| Crystal | Space group | System | Theory | Remark | Result |
|---|---|---|---|---|---|
| tetragonal Tl₂ZnSiS₄ | I4̄ | neutral silicon vacancy, silicon chemical potential at its upper limit | ML-DFT (r2SCAN) | - | formation energy 4.53 eV |
| monoclinic Ba₁₅YTh₄Ti₁₂O₄₈ | Cm | - | ML-hybrid DFT (HSE06) | - | estimated band gap 0.87 eV |
| cubic InLa₃Se₄ | Pm3̄m | - | ML-DFT-PBEsol | - | estimated band gap 0.00 eV |
| Ra2Zn2As2O | C2/m | - | ML-hybrid DFT (HSE06) | - | electronic permittivity 8.1 |
| I4/mcm Zr2Si(001) on P63/mmc Re(0001) | - | - | ML-r²SCAN+rVV10 | this method failed a lab check | work of separation 4.87 J/m² |
| monoclinic SrCoNi₂O₄ | P2/c | - | ML-r²SCAN+U | - | hole mass 3.17 m_e |
| orthorhombic Cr₂ZrTaO₈(1 0 0) surface | Cmmm | - | ML-DFT (r2SCAN) | - | work function 6.23 eV |
| monoclinic Gd₃OSF₅ | Pm | - | ML-DFT (r2SCAN) | - | formation energy -3.92 eV per atom |
| YPbF7 | P21 | - | ML-hybrid DFT (HSE06) | - | electronic permittivity 2.35 |
| melt-quenched amorphous Ta₂O₅-TiO₂-TeO₂ (molar ratio 29:55.5:15.5) | - | - | ML-r²SCAN+rVV10 | a learned potential made the glass | formation energy -2.92 eV/atom |
| tetragonal Ti₄Fe₃Ru | P4/mmm | - | ML-DFT (r2SCAN) | - | formation energy -0.38 eV per atom |
| orthorhombic SrY₈Sc₉ | Amm2 | - | ML-DFT (LDA) | - | shear modulus 25.9 GPa |
| monoclinic Ir₂VO₇(0 0 1) surface | P2₁/c | - | ML-DFT (r2SCAN) | - | surface energy 1.18 J/m² |
| monoclinic ordered CaZr₀.₅Ti₀.₅N₂ | P2/m | at 300 kelvin | ML-DFT (r2SCAN) | - | isotopically pure lattice thermal conductivity 5.1 W/(m K) |
| Sb (0001) on top of B-terminated HfB₂ (0001) | - | - | ML-r²SCAN+rVV10 | this method failed a lab check | work of separation 1.44 J/m² |
| monoclinic ordered Mg₀.₅Zn₀.₅SO₄ | P2₁/c | - | ML-DFT (r2SCAN) | - | static dielectric constant 7.4 |